ML-r2SCAN+rVV10 predicts that bilayer TiTeSe4 (remark: this method failed a lab check) has a work of adhesion (Wad) of 0.293 J/m^2.
ML-HSE06+SOC gives the junction between InxAl1−xSb (x = 0.625) and Cd0.25Mg0.75S0.4375Se0.5625 on a (110) AlAs0.25Sb0.75 substrate (remark: this method failed a lab check) a hole barrier from In0.625Al0.375Sb into Cd0.25Mg0.75S0.4375Se0.5625 of 2.40 eV.
ML-r2SCAN+rVV10 with HSE06 band edges gives nitrogen substituting for selenium (NSe) in ZrSe3 (No. 11) (remark: further charges may be stable) a transition level ε(0/-1) measured from the VBM of 0.46 eV.
ML-r2SCAN+rVV10 gives a film of ThIr5(10-10) (P6/mmm) on Au2O3(010) (Fdd2), coincidence cell 2 (remark: this method failed a lab check) an ideal work of separation (W_sep) of 4.89 J/m^2.
ML-DFT-r2SCAN gives AgTcSi2O7 (No. 5) (remark: without LO-TO splitting) an ω_max(Γ) of 1047 cm⁻¹.
ML-r2SCAN+rVV10 predicts that a film of Pd(110) (Fm-3m) on SiGe(110) (F-43m) (remark: this method failed a lab check) has an ideal work of separation (W_sep) of 4.13 J/m^2.
ML-DFT-r2SCAN gives the PdGa2 (221) surface (No. 205) an electron work function of 4.36 eV.
ML-DFT-HSE06 predicts that ReO3F (No. 13) has an ε∞ of 3.16.
ML-r2SCAN+rVV10 gives HgCaAsBr (2L) (remark: this method failed a lab check) a work of adhesion (Wad) of 0.306 J/m^2.
ML-DFT-r2SCAN predicts that Y3Al36Ni19Ir2 (No. 63) has an estimated bandgap of 0.00 eV.
ML-DFT-r2SCAN gives La6IrO12 (No. 148) (remark: without LO-TO splitting) an ω_max(Γ) of 663 cm⁻¹.
ML-DFT-r2SCAN gives Li3NdTi6Tl2O18 (No. 21) a modulus of elasticity in shear of 59 GPa.